According to ML-r2SCAN+U, with HSE06's ε∞, Cr₃Fe₂O₁₂ (P-1) has a static relative permittivity of 11.1.

At the ML-r²SCAN level, Pt₂Pd₃Zn₅Sr₅O₁₅ (C2/m) shows a static relative permittivity of 14.3.